# Learned estimates of DFT results for real and hypothetical materials (not calculations)

Task: estimate the ML-r2SCAN result for hexagonal O6PaRb2Ta [P6_3/mmc].
Answer: electron band mass 8.7 m_e

Q: What does ML-r2SCAN+rVV10 give for orthorhombic CsPdS3Tm [Imm2]?
A: The electron band mass is 0.58 m_e.

Q: What does ML-r2SCAN+rVV10 give for monoclinic tin(II) methylphosphonate (CH3O3PSn) [P2_1/c]?
A: The electron band mass is 1.43 m_e.

Q: What does ML-r2SCAN+rVV10 give for monoclinic C6H4Cl2CuN2S [P2_1/m]?
A: The electron band mass is 15.2 m_e.

Q: What does ML-r2SCAN give for orthorhombic F8LiNaY2 [Cmcm]?
A: The electron band mass is 0.74 m_e.

Task: estimate the ML-r2SCAN result for orthorhombic BaBr2CaH2O2 [Ama2].
Answer: electron band mass 0.39 m_e

Task: estimate the ML-r2SCAN result for tetragonal AlH21Mn2Rb8 [P4/mmm].
Answer: electron band mass 2.56 m_e

Task: estimate the ML-r2SCAN result for tetragonal Ag3Na2PS7 [I-42m].
Answer: electron band mass 0.42 m_e

Task: estimate the ML-HSE06 with spin-orbit coupling where it matters, over all directions result for monoclinic vanadyl arsenate (VAsO5) [C2/m].
Answer: electron band mass 2.18 m_e

Q: What does ML-r2SCAN give for orthorhombic H6K2MnRb2 [Immm]?
A: The electron band mass is 1.32 m_e.

Task: estimate the ML-r2SCAN+U result for monoclinic FeKO8W2 [C2/c].
Answer: electron band mass 9.5 m_e

Q: What does ML-r2SCAN give for monoclinic Ga3GeP5Zn [P2_1/c]?
A: The electron band mass is 0.42 m_e.